Surrogate-model predictions

## hexagonal Mg(0001)/rhombohedral RbDyS2(0001) interface
surrogate r2SCAN+rVV10 results
remark: this method failed a lab check: work of separation
work of separation: 0.19 J/m²

## Sr(001)/Ca-terminated orthorhombic perovskite-type CaZrO3(010) stack
surrogate r2SCAN+rVV10 results
remark: this method failed a lab check: a work of adhesion's change between two substrates
work of separation: 0.87 J/m²